# Approximate values from a learned model for materials that may not exist (not first-principles results)

With ML-r²SCAN, we obtain for rhombohedral Al₄Re in R3̄m a predicted energy band gap of 0.00 eV.
Calculations on K₀.₄₆Si₀.₂₈Ba₀.₂₆O₁.₀₅ glass with ML-r²SCAN+rVV10 (remark: a learned potential made the glass) yield a Young's modulus of elasticity of 37.4 GPa.